Task: estimate the ML-r2SCAN result for RbGe3NbO9 in P-6c2 (remark: without LO-TO splitting).
Answer: highest zone-center phonon frequency 987 cm⁻¹

Q: What does ML-r2SCAN+U give for rhombohedral Rb2NaAlF6 in R-3m, no. 166 (remark: without LO-TO splitting)?
A: The highest zone-center phonon frequency is 620 cm⁻¹.

Task: estimate the ML-r2SCAN+rVV10 result for monoclinic Bi4TeSe4O in P21, no. 4 (remark: without LO-TO splitting).
Answer: highest zone-center phonon frequency 430 cm⁻¹

Q: What does ML-r2SCAN+rVV10 give for triclinic BiB4O6(OH)3 in P-1, no. 2 (remark: without LO-TO splitting)?
A: The highest zone-center phonon frequency is 3648 cm⁻¹.

Task: estimate the ML-r2SCAN+U result for rhombohedral AgCoF6 in R-3, no. 148 (remark: without LO-TO splitting).
Answer: highest zone-center phonon frequency 580 cm⁻¹

Task: estimate the ML-r2SCAN+U result for monoclinic Na3Mn2SbO6 in C2/m, no. 12 (remark: without LO-TO splitting).
Answer: highest zone-center phonon frequency 581 cm⁻¹

Task: estimate the ML-r2SCAN result for trigonal V6Fe2Si2Ge in P3m1, no. 156 (remark: without LO-TO splitting).
Answer: highest zone-center phonon frequency 405 cm⁻¹

Task: estimate the ML-r2SCAN+U result for double perovskite Sr2LuNbO6 (remark: without LO-TO splitting).
Answer: highest zone-center phonon frequency 801 cm⁻¹

Task: estimate the ML-r2SCAN0 result for orthorhombic Na4Ti3Se7(Se2) in P212121, no. 19 (remark: without LO-TO splitting).
Answer: highest zone-center phonon frequency 365 cm⁻¹

Q: What does ML-r2SCAN give for tetragonal TiRu2Sb2 in I4/mmm, no. 139 (remark: without LO-TO splitting)?
A: The highest zone-center phonon frequency is 268 cm⁻¹.

Q: What does ML-r2SCAN+rVV10 give for orthorhombic Ba2InSbSe5 in Cmc21, no. 36 (remark: without LO-TO splitting)?
A: The highest zone-center phonon frequency is 241 cm⁻¹.

Task: estimate the ML-r2SCAN+U result for monoclinic MnBi2F8 in C2/m, no. 12 (remark: without LO-TO splitting).
Answer: highest zone-center phonon frequency 453 cm⁻¹

Task: estimate the ML-r2SCAN result for orthorhombic SrVS3 in Cmc21, no. 36 (remark: without LO-TO splitting).
Answer: highest zone-center phonon frequency 473 cm⁻¹

Task: estimate the ML-r2SCAN result for triclinic C26H28N6O4S2 in P-1, no. 2 (remark: without LO-TO splitting).
Answer: highest zone-center phonon frequency 3243 cm⁻¹

Q: What does ML-r2SCAN+rVV10 give for Sc2SnO5 in C2/c (remark: without LO-TO splitting)?
A: The highest zone-center phonon frequency is 726 cm⁻¹.

Q: What does ML-r2SCAN give for triclinic CdMo3Se4 in P-1, no. 2 (remark: without LO-TO splitting)?
A: The highest zone-center phonon frequency is 308 cm⁻¹.